Compound, Space group, System, Theory, Remark, Result
Li2Ga2Te3O, C2, -, ML-r2SCAN+rVV10, -, estimated smallest direct gap 2.09 eV
monoclinic HfSe3, "P21/m, no. 11", "O dopant on a Se site (O_Se), in the growth that favours it most", ML-r2SCAN+rVV10 with HSE06 band edges, further charges may be stable, formation energy E_f of the defect with charge +1 for a Fermi level at the top of the valence band 1.99 eV
monoclinic C9H13ClO4, "Cc, no. 9", -, ML-r2SCAN+rVV10, -, D_calc 1.48 g/cm3
triclinic C13H12FNO4, "P-1, no. 2", -, ML-hybrid DFT (HSE06), -, estimated smallest direct gap 3.45 eV
monoclinic ordered CuGaTe1.5S0.5, "C2, no. 5", Ni dopant on a Cu site (Ni_Cu), "ML-r2SCAN+rVV10, against HSE06's band edges", -, depth of the defect's deepest level from the nearer band edge 0.465 eV
rhombohedral TlEuF3, "R-3c, no. 167", -, ML-DFT (r2SCAN), -, Fermi-level spin polarization 95 %
monoclinic AcCuOTe, "P21/m, no. 11", -, ML-DFT (r2SCAN), -, K/μ 2.35
monoclinic Zn2V2O7, "C2/c, no. 15", at 300 K, ML-DFT (r2SCAN), -, median velocity of the phonons responsible for heat conduction 2.46 km/s
orthorhombic Sc4SnTe3, "Cmmm, no. 65", -, ML-r2SCAN+rVV10, -, formation enthalpy with spin-orbit coupling -1.20 eV per atom
tetragonal Na4Ba7LaNi4N8, "P-4, no. 81", -, ML-DFT (r2SCAN), -, maximum magnetic moment on an individual atom 0.57 μ_B
tetragonal Cr2CaO5, "I41/amd, no. 141", -, ML-r2SCAN+U, -, 12 component of the elastic stiffness tensor in Voigt notation 97 GPa
triclinic BeCrSnF6, "P1, no. 1", -, ML-r2SCAN+U+rVV10, -, energy separation to the next valence band of the same spin 0.577 eV